C12H13Os3O3 in P-1
functional: ML-r²SCAN+rVV10
hole density of states mass: 10.4 m_e

C18H18O in P21
functional: ML-r²SCAN+rVV10
hole density of states mass: 8.8 m_e

IrAg4F7 in F-43m, No. 216
functional: ML-r2SCAN
hole density of states mass: 20.3 m_e

Nb5TlBa10O24 in P1, No. 1
functional: ML-r2SCAN
hole density of states mass: 8.8 m_e

spinel MgSc2S4
functional: ML-r2SCAN
hole density of states mass: 2.61 m_e

Ga2SrO4 in P2_1/c, No. 14
functional: ML-r2SCAN
hole density of states mass: 12.0 m_e

UCa2K3Se6 in C2/m, No. 12
functional: ML-r²SCAN+rVV10
hole density of states mass: 21.2 m_e

MoLaN3 in R3c, No. 161
functional: ML-r2SCAN
hole density of states mass: 3.21 m_e

InBrF in C2/m
functional: ML-r²SCAN+rVV10
hole density of states mass: 2.59 m_e

NiZnN2O7 in P2_1/c, No. 14
functional: ML-r²SCAN+U
hole density of states mass: 7.6 m_e

PuLiH2Br8 in P-1, No. 2
functional: ML-r²SCAN+rVV10
hole density of states mass: 5.2 m_e

PdCaO3 in P6_3mc, No. 186
functional: ML-r2SCAN
hole density of states mass: 6.1 m_e

S12H10CoKN10 in C2/c, No. 15
functional: ML-r²SCAN+rVV10
hole density of states mass: 7.6 m_e

AlInW2O8 in I4/mmm
functional: ML-r²SCAN+U
hole density of states mass: 6.8 m_e

ordered KCl0.25Br0.75 in Cmmm, No. 65
functional: ML-r²SCAN+rVV10
hole density of states mass: 4.6 m_e

Ba2HfSe2S2 in I4/mmm
functional: ML-r2SCAN
hole density of states mass: 1.92 m_e

Ta2La2O7Cl2 in Pmmn, No. 59
functional: ML-r2SCAN
hole density of states mass: 4.7 m_e

GePSe in Pnna, No. 52
functional: ML-r²SCAN+rVV10
hole density of states mass: 2.81 m_e

PH33C15S2 in P2_1/c, No. 14
functional: ML-r²SCAN+rVV10
hole density of states mass: 10.3 m_e

PtRhF6 in P-1, No. 2
functional: ML-r2SCAN
hole density of states mass: 6.4 m_e

Ta4FeMnO12 in P2_1, No. 4
functional: ML-r²SCAN+U
hole density of states mass: 17.7 m_e

AgCrV5CeO15 in C2, No. 5
functional: ML-r²SCAN+U
hole density of states mass: 15.4 m_e

BaAgScSe3 in Pnma
functional: ML-r²SCAN+rVV10
hole density of states mass: 0.79 m_e

Ge7H32C19Cl2O17 in P-1, No. 2
functional: ML-r²SCAN+rVV10
hole density of states mass: 10.3 m_e

Cs2ThBr6 in Fm-3m
functional: ML-r²SCAN+rVV10
hole density of states mass: 7.6 m_e

Cr8SiSnS16 in R3
functional: ML-r2SCAN
hole density of states mass: 7.3 m_e

ZnIrF5 in C2/c, No. 15
functional: ML-r2SCAN
hole density of states mass: 9.2 m_e

CoKHP3O10 in P1, No. 1
functional: ML-r²SCAN+U
hole density of states mass: 8.8 m_e

MnZnRbCl5 in C2/c, No. 15
functional: ML-r²SCAN+U+rVV10
hole density of states mass: 5.7 m_e

RuCa2Zn3O6 in C2/m, No. 12
functional: ML-r2SCAN
hole density of states mass: 9.9 m_e

PbScF5 in Immm, No. 71
functional: ML-r2SCAN
hole density of states mass: 3.19 m_e

ordered Mg0.5Cd0.5S in Pna2_1, No. 33
functional: ML-r2SCAN
hole density of states mass: 2.68 m_e